Surrogate-model predictions

| Formula | Theory | Work of separation [J/m²] |
|---|---|---|
| TiSi$_2$(010) (Cmcm) with a MnAl(001) overlayer | surrogate r²SCAN+rVV10 | 3.81 |